Estimates for ideal, clean interfaces

| Crystal | Method | Remark | Result |
|---|---|---|---|
| Pr(0001) [P63/mmc]/GeO2(100) [P42/mnm] stack | estimated r2SCAN+rVV10 | this method failed a lab check: work of separation | work of separation per unit area 3.08 J/m² |
| R-3c LaCuO3(10-14) on P4/mmm CoPt(001) | estimated r2SCAN+rVV10 | - | work of separation per unit area 3.31 J/m² |
| Ca3BiN(110) [Pm-3m]/NaTlO2(10-14) [R-3m] stack | estimated r2SCAN+rVV10 | - | work of separation per unit area 1.08 J/m² |
| I4/mmm Ba2ZnN2(001) on F-43m InP(100) | estimated r2SCAN+rVV10 | - | work of separation per unit area 1.42 J/m² |
| PtSn2(110) [Fm-3m]/InSb(100) [F-43m] stack | estimated r2SCAN+rVV10 | this method failed a lab check: work of separation | work of separation per unit area 0.78 J/m² |
| YPd3(111) [Pm-3m]/TaN(100) [Fm-3m] stack | estimated r2SCAN+rVV10 | - | work of separation per unit area 2.34 J/m² |
| Re(10-11) [P63/mmc]/Ru(0001) [P63/mmc] stack | estimated r2SCAN+rVV10 | - | work of separation per unit area 5.83 J/m² |
| Zr2Se(010) [Pnnm]/Co(10-10) [P63/mmc] stack | estimated r2SCAN+rVV10 | - | work of separation per unit area 3.63 J/m² |
| Ti2N(111) [P42/mnm]/GeS(100) [Pnma] stack | estimated r2SCAN+rVV10 | this method failed a lab check: work of separation | work of separation per unit area 2.59 J/m² |
| Mo(110) [Im-3m]/RbNdSe2(0001) [R-3m] stack | estimated r2SCAN+rVV10 | this method failed a lab check: work of separation | work of separation per unit area 0.35 J/m² |
| In(001) [I4/mmm]/Sr2ZnN2(110) [I4/mmm] stack | estimated r2SCAN+rVV10 | this method failed a lab check: work of separation | work of separation per unit area 1.1 J/m² |
| Co2MnSi(211) [Fm-3m]/AuSn(0001) [P63/mmc] stack | estimated r2SCAN+rVV10 | - | work of separation per unit area 2.69 J/m² |
| ScRh3(100) [Pm-3m]/ZnGeP2(110) [I-42d] stack | estimated r2SCAN+rVV10 | this method failed a lab check: work of separation | work of separation per unit area 3.96 J/m² |
| I4/mmm PbF4(001) on P-3m1 SnS2(0001) | estimated r2SCAN+rVV10 | - | work of separation per unit area 0.2 J/m² |
| Pd3B(001) [Pnma]/Ga2AsP(100) [P-4m2] [zincblende (110)] stack | estimated r2SCAN+rVV10 | this method failed a lab check: work of separation | work of separation per unit area 1.97 J/m² |
| FeRh(100) [Pm-3m]/SiSe2(110) [Ibam] stack | estimated r2SCAN+rVV10 | this method failed a lab check: work of separation | work of separation per unit area 1.79 J/m² |
| P63/mmc C(0001) on Pnma Co2Si(101) | estimated r2SCAN+rVV10 | - | work of separation per unit area 0.79 J/m² |
| SrO(100) [Fm-3m]/Cu2S(102) [P43212] stack | estimated r2SCAN+rVV10 | - | work of separation per unit area 0.96 J/m² |
| W(100) [Im-3m]/ThGe(100) [Fm-3m] stack | estimated r2SCAN+rVV10 | - | work of separation per unit area 4.58 J/m² |
| PdP2O6(010) [Pmna]/SrHCl(001) [P4/nmm] stack | estimated r2SCAN+rVV10 | - | work of separation per unit area 0.46 J/m² |
| Fm-3m Pd(110) on Fm-3m CoSi2(111) | estimated r2SCAN+rVV10 | - | work of separation per unit area 4.06 J/m² |
| ZrMo2(100) [Fd-3m]/PdAs2(100) [Pa-3] stack | estimated r2SCAN+rVV10 | - | work of separation per unit area 3.75 J/m² |
| F-43m TiNiSn(110) on R-3c NdAlO3(11-20) | estimated r2SCAN+rVV10 | - | work of separation per unit area 1.8 J/m² |
| R-3m TlBiS2(10-14) on Cmc21 BaMgF4(010) | estimated r2SCAN+rVV10 | - | work of separation per unit area 0.52 J/m² |
| ScN(001)/Rh(001) interface | estimated r2SCAN+rVV10 | this method failed its lab check | interface separation energy 2.55 J/m² |
| FePt(001) [P4/mmm]/Zr3GeO8(001) [I-42m] stack | estimated r2SCAN+rVV10 | this method failed a lab check: work of separation | work of separation per unit area 2.25 J/m² |
| Pnma Ca2Sn(001) on P63/mmc MoTe2(0001) | estimated r2SCAN+rVV10 | - | work of separation per unit area 0.6 J/m² |
| ScPt3(110) [Pm-3m]/MgPd(110) [Pm-3m] stack | estimated r2SCAN+rVV10 | - | work of separation per unit area 3.5 J/m² |
| Pd4S(001) [P-421c]/Pd7Se4(100) [P21212] stack | estimated r2SCAN+rVV10 | - | work of separation per unit area 2.86 J/m² |
| Fm-3m Ir2P(110) on Cmcm Nb2B3(010) | estimated r2SCAN+rVV10 | - | work of separation per unit area 4.48 J/m² |
| CuAlS2(110) [I-42d]/Sc4C3(110) [I-43d] stack | estimated r2SCAN+rVV10 | - | work of separation per unit area 2.44 J/m² |
| P-4m2 AlInAs2(001) [zincblende (100)] on P63/mmc CuScO2(11-20) | estimated r2SCAN+rVV10 | - | work of separation per unit area 1.06 J/m² |